Estimates, from a fitted model

For each compound: ML-estimated band gap energy [eV]; ML-estimated bulk modulus [gigapascals]; ML-estimated formation energy [eV/atom]
Ba2Sn3Sb2S10 = 1.98, 28.3, -0.9
Ba0.96Sn0.04Nb2O6 = 3.45, 107, -3.0
MnSi0.4Sn0.6N2 = 2.12, 150, -0.54
CuGeAuSe3 = 0.82, 51, -0.24
Tb0.15Sb0.85AsO4 = 3.97, 41.3, -1.6
Cs2F8Hg3 [Cm, No. 8] = 3.79, 45.3, -2.0
potassium dichloroargentate = 4.27, 27.2, -1.4
Ba0.9Ca0.1YSi4N7 = 4.85, 180, -1.5
SnRbAsS4 = 2.15, 17.3, -0.66
BiV2LuO8 = 2.59, 118, -2.5
LuNdO3 = 5.43, 159, -3.8
Zn2VS7As = 1.86, 29.0, -0.60
Pb0.91Sr0.09Se = 0.39, 51, -0.62
SnVAg0.06Cu0.94S3.5 = 0.65, 61, -0.69
Gd0.68Sm0.32ClO [P4/nmm, No. 129] = 5.22, 88, -3.4
Sr4CoSbO8 = 1.76, 116, -2.6
PdTi3K8Cl24 = 1.82, 16.0, -1.9
S0.2Te0.8Ge = 0.65, 37.0, -0.23
RbIn0.2Sb0.8Te2 = 0.68, 18.0, -0.61
Na6CeN9O27 = 3.81, 22.5, -1.0
MoY2S3O12 [P-1, No. 2] = 3.19, 50.1, -2.3
TaRbN2 = 2.56, 68, -1.0
Na2In0.02Re2.98S6 = 1.01, 55, -0.76
Cu3TmSr2O6 = 1.26, 99, -2.2
AgTaRb2Se4 [P21/c, No. 14] = 2.23, 15.8, -1.0
SnSrS2 = 1.95, 43.6, -1.4
Cs4S0.2Hg0.8Cr4HO0.5 = 1.47, 19.5, -0.22
Ca2SbH4F13 = 7.37, 29.5, -2.7
Sn0.95Zr0.05S2 = 2.08, 30.8, -0.58
CsAsSe6 = 1.74, 12.9, -0.38
Cu2ZnEuO0.5Se3.5 = 1.08, 65, -1.0
La0.25Tl0.75Cl3 = 3.30, 14.1, -1.3